Sc$_{3}$RuC$_{4}$ deposited on indium phosphide (110) was studied in ML-r2SCAN, where its interface energy equals -0.29 J/m². Within ML-HSE06 + SOC, an In$_{0.5}$Al$_{0.5}$As/In$_{0.4375}$Al$_{0.5625}$As heterostructure, (001) orientation, at the in-plane lattice constant of In$_{0.375}$Al$_{0.625}$As (remark: this method failed a lab check) is found to have a hole barrier from the first layer into the second of 0.04 eV. Migration of the Ba vacancy in BaSnO$_{3}$ [Imma] (ion charge: 2, path: the easiest) was studied in ML-r2SCAN on a learned potential's paths, where its migration barrier equals 4.09 eV. Sc$_{2}$MgGa [Fm-3m] was studied in ML-r2SCAN, where its bulk modulus equals 69 GPa.